* Ba8Ag2BiP7 in Pmm2, orthorhombic: ML-HSE06 predicted bandgap energy 0.62 eV
* BeMoN2 in Im-3m, cubic: ML-HSE06 predicted bandgap energy 0.35 eV
* SrSc2S3 in P-3m1, trigonal: ML-HSE06 predicted bandgap energy 0.00 eV
* AgLaCdTeO6 in Pc, monoclinic: ML-HSEsol predicted bandgap energy 2.68 eV
* lanthanum oxyiodide in R-3m, rhombohedral: ML-HSE06 predicted bandgap energy 3.71 eV
* LiErTi2S6 in Pmn21, orthorhombic: ML-HSE06 (remark: 4f levels left out) predicted bandgap energy 1.34 eV
* KYZnSe3 in P-1: ML-HSE06 predicted bandgap energy 3.00 eV
* NH4KCl2 in I41/amd, tetragonal: ML-HSE06 predicted bandgap energy 6.46 eV
* Ca2MgGaSe5 in Cmc21: ML-HSE06 predicted bandgap energy 0.00 eV
* CuAgBiAsS2 in Pnma: ML-HSE06 predicted bandgap energy 0.96 eV
* Sr3Bi4Se9 in Pna21, orthorhombic: ML-HSE06 predicted bandgap energy 1.41 eV
* Tl3Cu3V2S8 in C2, monoclinic: ML-HSE06 predicted bandgap energy 1.97 eV
* RaSr3Pb2F16 in P-3m1, trigonal: ML-HSE06 predicted bandgap energy 5.18 eV
* Pb5CoSe6 in C2/m: ML-HSE06 predicted bandgap energy 0.75 eV
* Cs9Rb3Ac12Np4S32 in R-3m, rhombohedral: ML-HSE06 predicted bandgap energy 2.44 eV
* Na4Pr2Zn2Sn3S13 in P21: ML-HSE06 (remark: 4f levels left out) predicted bandgap energy 3.10 eV